Values estimated by a neural network for possibly hypothetical materials (not simulated directly).

Hf2CTe2 in P3m1 was studied in ML-HSE06+D3, where its formation energy equals -0.85 eV per atom.
the Si0.25Ge0.6875Sn0.0625/Ge0.53125Si0.46875 interface (substrate: Si0.25Ge0.75(110)) was studied in ML-HSE06 with spin–orbit coupling (remark: this method failed a lab check), where its electron barrier from the first layer into the second equals -0.05 eV.
Ti3Hf/a-HfO2, interfacial oxygen 7 nm⁻² was studied in ML-DFT (r2SCAN) (remark: a learned potential made the glass), where its unrelaxed work of separation equals 3.35 J/m².
the WGe2/ZnO(0001) interface was studied in ML-DFT (r2SCAN), where its interface energy equals 1.44 J/m².
amorphous Ge21Ag79 was studied in ML-r²SCAN with HSE06's shift (remark: a learned potential made the glass; this method failed a lab check), where its estimated Tauc gap equals 1.80 eV.
Within ML-r²SCAN+rVV10 with HSE06 band edges, monolayer SnS2 on CuZn(110) (remark: this method failed a lab check) is found to have an electron barrier of 0.66 eV.
MnNiRhSc in Fm-3m was studied in ML-DFT (r2SCAN), where its estimated band gap equals 0.00 eV.
CuAu(101) on Ni2B(101) (CuAl2 structure) was studied in ML-r²SCAN+rVV10 (remark: this method failed a lab check), where its work of separation equals 3.23 J/m².